Crystal & Space group & System & Theory & Remark & Result \\
\hline
AuCu$_{3}$ contact to O-terminated diamond(001) & - & - & ML-r2SCAN meta-GGA & - & interfacial energy -0.91 J m-2 \\
Nb2NiIn & Fm-3m & - & ML-r2SCAN meta-GGA & - & ΔH$_{f}$ 0.02 eV per atom \\
As(0001)/PdSe$_{2}$ monolayer junction & - & - & ML-r2SCAN+rVV10 & - & ideal work of separation (unrelaxed) 0.30 J m-2 \\
Al$_{2}$Sb$_{2}$Te$_{3}$Yb$_{4}$ & R-3m & neutral vacant Te site, Te-rich & ML-r2SCAN meta-GGA & - & defect formation energy 4.38 eV \\
KTa0.5Sb0.5O3/CaHfO3 on YScO3(001) & - & - & an ML model of a dielectric-dependent hybrid with spin–orbit coupling & this method failed a lab check & conduction-band edge of CaHfO$_{3}$ above that of KTa$_{0.5}$Sb$_{0.5}$O$_{3}$ 1.78 eV \\
SnRaS2 & Pmc21 & (012) surface & ML-r2SCAN+rVV10 & - & surface energy σ 0.50 J m-2 \\
Ru(11-20)/MoSSe monolayer (S side down) junction & - & - & ML-r2SCAN+rVV10 with HSE06 band edges & this method failed a lab check & Φ$_{Bn}$ 0.85 eV \\
amorphous Fe57Zr22Co14Si7 & - & - & ML-r2SCAN meta-GGA & a learned potential made the glass & mass density 7.31 g/cc \\